Estimates, from a fitted model

compound | ML-estimated high-frequency permittivity
Y2C2O7 = 3.19
TaSb0.99Bi0.01O4 = 5.2
Mg3As2H6PdO11 = 2.85
cadmium indium iron oxide (Cd4InFeO7) = 4.64
cadmium silicide (Cd2Si) = 17.5
Cr4Ag2Te4S3 = 11.6
Ge2Gd2S4Se = 9.7
RbFe(CrO4)2 = 4.19
Ba3Cd2(BrO2)2 = 4.01
promethium selenide (Pm2Se3) = 9.1
dysprosium palladium antimonide (DyPdSb) = 15.8
strontium zirconium oxide (SrZr5O11) = 4.40
yttrium zirconium sulfide (Y6ZrS10) = 7.2
Cd3Cu2GeSe6 = 8.1
cerium iron nitride (CeFe4N12) = 10.8
Sm1.4Pr0.6CuO4 = 5.9
Lu2O13Se5 = 3.62
NbAg7Se6 = 8.4
Co(BO2)3 = 3.59
AlAgS2O8 = 2.73
BeS4Cr2 = 7.7
iron copper chromium sulfide (Fe0.57Cu0.43Cr2S4) = 11.6
cobalt iron oxide (Co1.26Fe1.74O4) = 5.5
BaAlFe2AgS6 = 6.1
P63/mmc SrIn2N0.06P1.94 = 10.4
rubidium gallium selenide (RbGaSe2) = 4.47
Mg1.8Sn0.2Si = 15.0
gallium zinc oxide (GaZnO3) = 3.73
barium sodium chloride (BaNa3Cl5) = 2.55
Cd5Ga4Se11 = 6.6
nickel thallium fluoride (NiTlF3) = 3.10
Cu4(ZrSe5)3 = 10.9